Estimates, from a fitted model

# ML-estimated band gap [electron volts]; ML-estimated melting temperature T_m [K]
Pd$_{2}$PtF$_{2}$(SO$_{3}$)$_{2}$, 2.1, 773
Sc$_{2}$VAsCl$_{8}$, 2.2, 807
InGa2Sb3, 0.47, 858
Lu0.99Ce0.01PO4, 8.7, 1968
Ag3SBr0.3I0.7, 1.0, 914
AlAs$_{0.81}$P$_{0.19}$, 2.1, 1984
Y$_{2}$Se$_{2.1}$S$_{0.9}$, 2.4, 1823
In$_{2}$FeS$_{3.7}$Se$_{0.3}$, 1.4, 1336
orthorhombic La$_{2}$Ga$_{2}$HgO$_{7}$ (Cmcm), 3.3, 1598
KGdCoO$_{3}$, 2.5, 1639
Ga0.94Al0.06As0.059Sb0.941, 0.77, 964
BaSn3PF13, 5.3, 600
Na$_{2}$ZnGe$_{2}$O$_{6}$, 4.3, 1226
Sr$_{6}$FeB$_{2}$N$_{7}$, 1.3, 1467
MgBO$_{2}$Br, 6.5, 1194
CsGa5Mg4Se12, 2.7, 1228
Sm$_{3}$SiH$_{13}$, 2.9, 1016
Si0.046Ge0.945Sn0.0023In0.0067, 0.71, 936
Tl$_{2}$In$_{2}$SeO$_{3}$, 1.9, 1151
YbCrS3, 1.0, 1625
O$_{4}$Se$_{3}$, 3.6, 520
tetragonal EuDyV$_{2}$O$_{8}$ (I4$_{1}$/amd), 3.1, 1933
Al$_{2}$As$_{3}$H$_{7}$C$_{5}$NO$_{12}$, 4.1, 645
LiErTa$_{2}$SnO$_{8}$, 3.5, 1562